Machine-learning estimates, not calculations

Q: What does ML-HSE06 give for substitutional hafnium on the aluminum sublattice paired with a Co_i interstitial in α-Al2O3 (remark: shallow levels aren't counted)?
A: The transition level above valence band (+2/+1) is 5.63 eV.

Task: estimate the ML-HSE06 result for the Sr_C-N_i pair in 4H-SiC.
Answer: binding energy (positive if they attract) (Fermi level at the valence band's top) 0.72 eV

Q: What does estimated HSE06 give for C replacing a B atom next to Sc replacing a B atom in c-BN?
A: The E_B (neutral) is 0.64 eV.

Q: What does ML-HSE06 give for La on the Ga site paired with Sn at a Ga site in beta-Ga2O3 [C2/m] (remark: shallow levels aren't counted)?
A: The +2/+1 transition level relative to the CBM (downward) is 3.86 eV.

Task: estimate the surrogate HSE06 result for silicon substituting for oxygen paired with a V_O vacancy in cubic In2O3.
Answer: binding energy (attraction positive) for Si_O(-1) + v_O(+2) → Si_O–v_O(+1) 1.46 eV

Task: estimate the estimated HSE06 result for a defect pair of the chlorine interstitial and the vanadium interstitial in Si.
Answer: binding energy (positive if they attract) (Cl_i(0) + vanadium_i(0) → Cl_i–vanadium_i(0)) 1.41 eV

Q: What does ML-predicted HSE06 give for the nearest-neighbour configuration of Y occupying one Mo site and a single P atom replacing S in 2H-MoS2 [P63/mmc]?
A: The energy lowering upon pairing, P_S(-1) + Y_Mo(-1) + h⁺ → P_S–Y_Mo(-1) is 0.18 eV.

Q: What does estimated HSE06 give for a complex of the O vacancy and a Mn interstitial in monoclinic ZrO2 (remark: shallow levels aren't counted)?
A: The location of ε(+1/0) above the valence band edge is 4.04 eV.

Q: What does surrogate HSE06 give for Ga on Zn's site next to interstitial F in wurtzite ZnO?
A: The binding energy at E_F = the valence band's top is -0.22 eV.

Task: estimate the ML-HSE06 result for the nearest-neighbour configuration of a single Hf atom replacing Mg and the B_Mg substitutional defect in B1 MgO.
Answer: pair binding energy (B_Mg(-2) + Hf_Mg(0) → B_Mg–Hf_Mg(-2)) 2.2 eV

Task: estimate the estimated HSE06 result for interstitially diffusing Sc with charge +3 in TiO2 (rutile).
Answer: rate-limiting migration barrier 0.81 eV

Q: What does ML-HSE06 give for Al on Si's site next to interstitial Mn in β-Si3N4 [P63/m] (remark: shallow levels aren't counted)?
A: The 0/-1 level relative to the VBM is 3.78 eV.

Q: What does estimated r2SCAN give for Si_i, q = +4 in SnO (tetragonal)?
A: The migration enthalpy is 1.39 eV.

Task: estimate the estimated HSE06 result for yttrium substituting for hafnium beside lutetium at a hafnium site in o-HfO2 [Pca21] (remark: shallow levels aren't counted).
Answer: position of the +1/0 level above the VBM 0.48 eV

Q: What does surrogate r2SCAN give for mobile interstitial As, q = -1 in bulk 2H-WS2?
A: The migration barrier is 1.01 eV.

Q: What does surrogate HSE06 give for interstitial Sb diffusion in AlAs [F-43m] (zinc-blende, charge +1)?
A: The migration barrier is 1.11 eV.

Q: What does ML-r2SCAN give for diffusing As interstitials with charge +3 in bulk 2H-WSe2?
A: The migration energy is 1.47 eV.

Q: What does ML-r2SCAN give for the Re_W-V_W pair in bcc W?
A: The activation energy for migration is 2.04 eV.

Task: estimate the estimated HSE06 result for Li on Si's site next to Ta on Si's site in sinoite (Si2N2O).
Answer: binding energy (positive if they attract) (between neutral defects) 4.79 eV

Task: estimate the ML-estimated HSE06 result for Ta on Hf's site next to interstitial Li in Hf0.5Zr0.5O2 in hafnia's polar orthorhombic form, with Hf and Zr in alternate (001) planes (remark: shallow levels aren't counted).
Answer: +1/0 level, VBM-referenced 4.77 eV

Task: estimate the ML-HSE06 result for Ga on C's site next to Si on C's site in diamond.
Answer: E_B (neutral) -0.99 eV

Task: estimate the ML-HSE06 result for Mn substituting for Si beside a C_Zr substitution in ZrSiO4 [I41/amd].
Answer: binding energy (attraction positive) for C_Zr(+1) + Mn_Si(+1) → C_Zr–Mn_Si(+2) 1.22 eV

Task: estimate the ML-HSE06 result for one Au atom in place of a host Ge atom adjacent to interstitial Li in diamond-cubic Ge [Fd-3m].
Answer: binding energy of the complex formed via Au_Ge(-2) + Li_i(+1) + e⁻ → Au_Ge–Li_i(-2) 0.82 eV

Q: What does ML-HSE06 give for Ge replacing a Ga atom next to an extra, interstitial Ga atom in wurtzite GaN?
A: The E_B (neutral) is 0.37 eV.

Task: estimate the surrogate HSE06 result for a Na atom occupying an Al site next to P on the Al site in wurtzite AlN.
Answer: complex binding energy, Na_Al(0) + P_Al(+2) → Na_Al–P_Al(+2) 0.86 eV

Task: estimate the ML-HSE06 result for the -2 state of Si_i in La2O3 (hexagonal).
Answer: long-range migration barrier 1.17 eV

Q: What does surrogate HSE06 give for vacancy-assisted N on O sites (with V_O) [+3] in rutile GeO2?
A: The activation energy for migration is 2.34 eV.

Q: What does ML-predicted HSE06 give for one Mg atom in place of a host Sc atom and a single C atom replacing O on neighbouring sites in bixbyite Sc2O3?
A: The association energy for C_O(0) + Mg_Sc(-1) → C_O–Mg_Sc(-1) is 0.22 eV.

Q: What does estimated HSE06 give for substitutional O on the Sn sublattice next to substitutional Ti on the Sn sublattice in rutile SnO2 [P42/mnm] (remark: shallow levels aren't counted)?
A: The +1/0 thermodynamic level (from VBM) is 1.22 eV.

Q: What does ML-predicted HSE06 give for a complex of a Be atom occupying a Si site and a K atom at an interstitial site in α-quartz SiO2 (remark: shallow levels aren't counted)?
A: The transition level for 0/-1 relative to the VBM is 2.08 eV.

Task: estimate the ML-r2SCAN result for O atom at an interstitial site in the 0 charge state in GaAs (zinc-blende).
Answer: migration barrier 1.91 eV

Task: estimate the ML-estimated HSE06 result for the In_Ce-Sc_Ce complex in fluorite CeO2 (remark: shallow levels aren't counted).
Answer: 0/-2 transition level relative to the CBM (downward) 2.39 eV